crystal; theory; remark; result
BaTiO3/BaZrxTi1−xO3 (x = 0.25) heterojunction, strained to SrSnO3 (001); an ML model of a dielectric-dependent hybrid + SOC; this method failed a lab check; conduction band offset (BaZr0.25Ti0.75O3 relative to BaTiO3) -0.01 eV
SrZrxSn1−xO3 (x = 0.75)/BaxPb1−xZrO3 (x = 0.5) heterojunction, strained to K0.5Ag0.5TaO3 (001); an ML model of a dielectric-dependent hybrid + SOC; this method failed a lab check; conduction band offset (Ba0.5Pb0.5ZrO3 relative to SrZr0.75Sn0.25O3) -1.13 eV
PbHfxSn1−xO3 (x = 0.75)/LaAlxY1−xO3 (x = 0.5) heterojunction, strained to La0.5Bi0.5In0.5Y0.5O3 (001); an ML model of a dielectric-dependent hybrid + SOC; this method failed a lab check; conduction band offset (LaAl0.5Y0.5O3 relative to PbHf0.75Sn0.25O3) 2.47 eV
CaSnO3/NaTaO3 heterojunction, strained to NaNbO3 (001); an ML model of a dielectric-dependent hybrid + SOC; this method failed a lab check; conduction band offset (NaTaO3 relative to CaSnO3) -0.41 eV
β-AlIn0.5Ga0.5O3/β-Al1.5Ga0.5O3 on β-Al1.25In0.25Ga0.5O3(010); an ML model of a dielectric-dependent hybrid + SOC; this method failed a lab check; conduction band offset (β-Al1.5Ga0.5O3 relative to β-AlIn0.5Ga0.5O3) 1.55 eV
NaTaO3/SrHfO3 heterojunction, strained to Sr0.5Pb0.5Hf0.75Sn0.25O3 (001); an ML model of a dielectric-dependent hybrid + SOC; this method failed a lab check; conduction band offset (SrHfO3 relative to NaTaO3) 2.04 eV
β-Al0.75In0.5Ga0.75O3/β-Al0.25In0.25Ga1.5O3 on β-Al0.5In0.25Ga1.25O3(−201); an ML model of a dielectric-dependent hybrid + SOC; this method failed a lab check; conduction band offset (β-Al0.25In0.25Ga1.5O3 relative to β-Al0.75In0.5Ga0.75O3) -0.12 eV
PbZr0.5Hf0.5O3/BaHf0.75Ti0.25O3 on BaSnO3(001); an ML model of a dielectric-dependent hybrid + SOC; this method failed a lab check; conduction band offset (BaHf0.75Ti0.25O3 relative to PbZr0.5Hf0.5O3) 0.01 eV